pretty sure the ML-estimated volume per atom of Ce0.71Fe0.29Cu2Ge2 is 16.1 Å³/atom
pretty sure the ML-estimated thermal conductivity κ of Al0.9476Cr0.0824O2 is 6.2 W/(m K)